ML estimates (not simulated directly).

We ran ML-HSE06 on a learned potential's paths on interstitial silver diffusion in AgScO2 [R-3m, No. 166] (ion charge: 1, path: the easiest) and found that its migration barrier is 0.15 eV. We ran ML-hybrid DFT (HSE06) on BeCo2Ir2PtCl18 [Amm2] and found that its estimated band gap is 1.28 eV. When RaY3Ge13P10N11 [C2/m, No. 12] is calculated with ML-DFT (r2SCAN), the electronic permittivity by r2SCAN is 7.67. We ran ML-DFT (r2SCAN) on amorphous (SiO2)0.714(Al2O3)0.19(CaO)0.095 (remark: a learned potential made the glass) and found that its static dielectric constant is 5.49. We ran ML-DFT (PBEsol) on OWFeCoSi2 [Pmc2_1, No. 26] and found that its energy of formation is -0.80 eV/atom. When a (11-2)-oriented ZrRh4Pt7 surface [P-1, No. 2] is calculated with ML-DFT (r2SCAN), the adsorption energy of H2O by r2SCAN is -0.88 eV. When Mg2CdZnO4 [I-42m, No. 121] is calculated with ML-DFT (r2SCAN), the estimated band gap is 1.91 eV. When the SrSn0.75Ge0.25O3/Ba0.5Pb0.5Zr0.75Ti0.25O3 heterojunction (substrate: CaSnO3(001)) is calculated with an ML model of a dielectric-dependent hybrid + SOC (remark: this method failed a lab check), the hole barrier from the first layer into the second is -1.29 eV. When P63/mmc LiO(10-10) on P4/nmm LaCuOSe(100) is calculated with ML-r2SCAN+rVV10 with HSE06 band edges, the valence offset (film less substrate) is -1.34 eV. We ran ML-DFT (r2SCAN) on a dilute Si solute in Mo [Im-3m] and found that its heat of solution from its element is -0.54 eV. When SrIn3Bi [I4mm, No. 107] is calculated with ML-r2SCAN+rVV10, the energy of formation is -0.36 eV/atom. When monolayer PdS2 on TaN(110) is calculated with ML-r2SCAN+rVV10 with HSE06 band edges (remark: this method failed a lab check), the electron barrier is 1.17 eV.